Estimates for ideal, clean interfaces

Cu3Au (100) [Pm-3m]/MgS (100) [Fm-3m] by estimated r2SCAN+rVV10 (remark: this method failed a lab check: work of separation) -> work of separation 1.1 J/m²
Sb (0001) [R-3m]/RuO2 (100) [P4_2/mnm] by estimated r2SCAN+rVV10 -> work of separation 0.8 J/m²
Fm-3m Rh(111) on F-43m BAs(110) by estimated r2SCAN+rVV10 (remark: this method failed a lab check: work of separation) -> work of separation 3.5 J/m²
RhTe (10-10) [P6_3/mmc]/YSi2 (10-10) [P6/mmm] by estimated r2SCAN+rVV10 -> work of separation 1.6 J/m²
FePt (001) [P4/mmm]/YCu5 (11-21) [P6/mmm] by estimated r2SCAN+rVV10 -> work of separation 3.7 J/m²
Pt3Ge (211) [I4/mcm]/Dy (0001) [P6_3/mmc] by estimated r2SCAN+rVV10 -> work of separation 4.2 J/m²
CuAl2 (110) [I4/mcm]/Mo2GaC (0001) [P6_3/mmc] by estimated r2SCAN+rVV10 -> work of separation 4.2 J/m²
I4/mmm TiGa3(112) on P42/mnm TaO2(110) by estimated r2SCAN+rVV10 -> work of separation 1.5 J/m²
LaZn5 (10-10) [P6/mmm]/PdAs2 (100) [Pa-3] by estimated r2SCAN+rVV10 -> work of separation 2.3 J/m²
LiI (111) [Fm-3m]/SiO2 (101) [P4_12_12] by estimated r2SCAN+rVV10 -> work of separation 1.4 J/m²
NaCl (110)/Tl (0001) interface by estimated r2SCAN+rVV10 (remark: this method failed a lab check: a work of adhesion's change between two substrates) -> work of separation 0.3 J/m²
RbCaF3 (100) [Pm-3m]/Ga3PO7 (11-20) [R3m] by estimated r2SCAN+rVV10 -> work of separation 1.5 J/m²